As for K1 Pt2 Te3, its ML-estimated average atomic volume is 28.0 Å³. As for Ag1 F3 H5 N1 S1 Te5, its ML-estimated average atomic volume is 18.36 Å³. As for Zn<sub>2</sub>NCl<sub>0.79</sub>Br<sub>0.21</sub>, its ML-estimated average atomic volume is 17.05 Å³. As for Ag2 Cu2 F2 P2 Se7, its ML-estimated average atomic volume is 21.1 Å³.